Neural-network predictions for known or invented materials

| crystal | space group | system | method | remark | result |
|---|---|---|---|---|---|
| Ag₃Pb₂Cl₇ | Cmc2₁, #36 | - | ML-HSE | - | predicted VBM–CBM gap 3.7 eV |
| AgAuF₄ | I4/mcm, #140 | B_F center | ML-HSE | further charges may be stable | ε(0/+1) − Ev 0.7 eV |
| Sr₆Pd₅O₁₅ | C2, #5 | Hᵢ center | ML-HSE | further charges may be stable | ε(0/+1) − Ev 1.6 eV |
| Ba₂PH | Cm, #8 | - | ML-r2SCANh | without LO-TO splitting | highest optical phonon frequency at Γ 672 cm^-1 |